A fitted model's guesses for possibly hypothetical materials (not calculations):

Crystal; Space group; Case; Theory; Average LTC at 300 K excluding isotope scattering, from r2SCAN Boltzmann transport calculations [W/(m·K)]
CaBe2O3; R-3; temperature: 300; ML-r2SCAN; 9.2